- Ni5Se2 [R3]: ML-r²SCAN interband part of Im ε(ω) at a photon energy of 1.5 eV 26.9
- Ca2SnPt [Cmmm]: ML-r2SCAN+rVV10 interband part of Im ε(ω) at a photon energy of 1.5 eV 15.0
- HfMg2Al2 [Pmma]: ML-r²SCAN interband part of Im ε(ω) at a photon energy of 1.5 eV 30.9
- HoCr6Sn4 [P-6m2]: ML-r²SCAN interband part of Im ε(ω) at a photon energy of 1.5 eV 22.1
- Sr2Y3Zn5Cu2Pd6 [Imma]: ML-r²SCAN interband part of Im ε(ω) at a photon energy of 1.5 eV 18.9
- Hf3VC4 [C2/m]: ML-r²SCAN interband part of Im ε(ω) at a photon energy of 1.5 eV 15.6
- La4Ru2Zn [R-3m]: ML-r²SCAN interband part of Im ε(ω) at a photon energy of 1.5 eV 25.0
- ScGa2Si2 [P4/nmm]: ML-r²SCAN interband part of Im ε(ω) at a photon energy of 1.5 eV 38.7
- Sr2Mg3Pt2 [C2/m]: ML-r²SCAN interband part of Im ε(ω) at a photon energy of 1.5 eV 18.0
- La3Zr2WN6 [C2/m]: ML-r²SCAN interband part of Im ε(ω) at a photon energy of 1.5 eV 13.0
- Pd3Tl2S2 [C2/m]: ML-r²SCAN interband part of Im ε(ω) at a photon energy of 1.5 eV 16.6
- Li10Ag2H15Pd3 [Amm2]: ML-r²SCAN interband part of Im ε(ω) at a photon energy of 1.5 eV 3.79
- ScRe2O6 [P21/c]: ML-r²SCAN interband part of Im ε(ω) at a photon energy of 1.5 eV 8.4
- Zr3SnB [R-3]: ML-r²SCAN interband part of Im ε(ω) at a photon energy of 1.5 eV 19.8
- YCuBN [P4/nmm]: ML-r²SCAN interband part of Im ε(ω) at a photon energy of 1.5 eV 8.3
- SrNi2Mn2 [I4/mmm]: ML-r²SCAN interband part of Im ε(ω) at a photon energy of 1.5 eV 19.7
- Co3Tl2S2 [R-3m]: ML-r²SCAN interband part of Im ε(ω) at a photon energy of 1.5 eV 20.6
- Sc3NiGa10 [Pmmm]: ML-r²SCAN interband part of Im ε(ω) at a photon energy of 1.5 eV 34.4
- La2GeCo [Cmcm]: ML-r²SCAN interband part of Im ε(ω) at a photon energy of 1.5 eV 21.5
- LaNiRhGa2 [P4/nmm]: ML-r²SCAN interband part of Im ε(ω) at a photon energy of 1.5 eV 23.3
- BaPd5O3 [Cmcm]: ML-r²SCAN interband part of Im ε(ω) at a photon energy of 1.5 eV 12.9
- Co21HgSbAs4 [P3m1]: ML-r2SCAN+rVV10 interband part of Im ε(ω) at a photon energy of 1.5 eV 30.4
- YRuSn4 [I4/mcm]: ML-r²SCAN interband part of Im ε(ω) at a photon energy of 1.5 eV 24.8
- Zr4OsSi [P4/mcc]: ML-r²SCAN interband part of Im ε(ω) at a photon energy of 1.5 eV 27.4